ML estimates for real and hypothetical materials:

crystal	symmetry	case	theory	remark	ionization potential [eV]
LaYGa2O6	I41	(130) surface, from the bulk band edges	ML-DFT-HSE06	-	7.16
(0001)-oriented TlErSe<sub>2</sub> surface	R-3m	from the bulk band edges	ML-r2SCAN+rVV10	4f levels left out	3.61